Output of a DFT surrogate for known or invented materials.

Mn1 Ni1 O6 Sn1 in P4_2nm
functional: ML-HSE06
predicted least direct gap: 1.6 eV

Ca1 Se1 Sr1 Te1 in R3m
functional: ML-r²SCAN+rVV10
predicted least direct gap slope with log volume: 1.8 eV